Estimates from a network trained on simulations for possibly hypothetical materials (not calculations)

ML-r2SCAN+rVV10 gives La(001) on ZrO2(−111) (baddeleyite structure) (remark: this method failed a lab check) a work of separation of 1.64 J/m^2.

ML-r2SCAN+rVV10 predicts that Hf(0001) on TaN-ended Ta2N(−12−11) (ε-Fe2N structure) (remark: this method failed a lab check) has a work of separation of 4.29 J/m^2.

ML-r2SCAN+rVV10 gives the Sc(0001)/α-cristobalite-type SiO$_2$(101) interface (remark: this method failed a lab check) a work of separation of 0.73 J/m^2.

ML-r2SCAN+rVV10 gives Au(111) on Mo2B(101) (CuAl2 structure) (remark: this method failed a lab check) a work of separation of 3.34 J/m^2.

ML-r2SCAN+rVV10 gives the Pt(111)/CoSi$_2$(111) interface (remark: this method failed a lab check) a work of separation of 4.25 J/m^2.

ML-r2SCAN+rVV10 predicts that Mo(110) on TiSi2(001) (C54 structure) (remark: this method failed a lab check) has a work of separation of 4.62 J/m^2.

ML-r2SCAN+rVV10 gives the CuZn(110)/AlN(10$\bar{1}$0) interface (remark: this method failed a lab check) a work of separation of 1.94 J/m^2.

ML-r2SCAN+rVV10 predicts that Pb(111) on BaSO4(001) (baryte structure) (remark: this method failed a lab check) has a work of separation of 0.28 J/m^2.

ML-r2SCAN+rVV10 predicts that the AgMg(110)/LaInO$_3$(010) interface (remark: this method failed a lab check) has a work of separation of 2.34 J/m^2.

ML-r2SCAN+rVV10 predicts that the Ti(0001)/C49-type TiSi$_2$(111) interface (remark: this method failed a lab check) has a work of separation of 4.20 J/m^2.

ML-r2SCAN+rVV10 gives TiN(001) on Mo-ended Mo2B(001) (CuAl2 structure) (remark: this method failed a lab check) a work of separation of 3.11 J/m^2.

ML-r2SCAN+rVV10 predicts that CuAu(101) on CaTiO3(001) (orthorhombic perovskite structure) (remark: this method failed a lab check) has a work of separation of 0.85 J/m^2.

ML-r2SCAN+rVV10 gives the V(110)/Li$_3$PO$_4$(010) interface (remark: this method failed a lab check) a work of separation of 0.86 J/m^2.

ML-r2SCAN+rVV10 gives the Cr(110)/MgWO$_4$($\bar{1}$11) interface (remark: this method failed a lab check) a work of separation of 1.79 J/m^2.

ML-r2SCAN+rVV10 gives the Pb(111)/LiF(001) interface (remark: this method failed a lab check) a work of separation of 0.25 J/m^2.

ML-r2SCAN+rVV10 predicts that the Tl(0001)/LaAlO$_3$(11$\bar{2}$0) interface (remark: this method failed a lab check) has a work of separation of 0.54 J/m^2.

ML-r2SCAN+rVV10 predicts that Ir(001) on LiF(001) (rock salt structure) (remark: this method failed a lab check) has a work of separation of 0.45 J/m^2.

ML-r2SCAN+rVV10 gives the Pt$_3$Sn(111)/BeAl$_2$O$_4$(100) interface (remark: this method failed a lab check) a work of separation of 1.66 J/m^2.

ML-r2SCAN+rVV10 gives Au(111) on Sr2TiO4(001) (K2NiF4 structure) (remark: this method failed a lab check) a work of separation of 0.82 J/m^2.

ML-r2SCAN+rVV10 gives the AgMg(110)/WO$_3$(001) interface (remark: this method failed a lab check) a work of separation of 1.56 J/m^2.

ML-r2SCAN+rVV10 predicts that the K(110)/Y$_2$Si$_2$O$_7$(110) interface (remark: this method failed a lab check) has a work of separation of 0.43 J/m^2.

ML-r2SCAN+rVV10 gives Ca(111) on MgSiN2(100) (β-NaFeO2 structure) (remark: this method failed a lab check) a work of separation of 2.00 J/m^2.

ML-r2SCAN+rVV10 predicts that the CuZn(110)/NbSi$_2$(0001) interface (remark: this method failed a lab check) has a work of separation of 3.18 J/m^2.

ML-r2SCAN+rVV10 gives the NiAl(110)/Ti-ended PbTiO$_3$(100) interface (remark: this method failed a lab check) a work of separation of 1.27 J/m^2.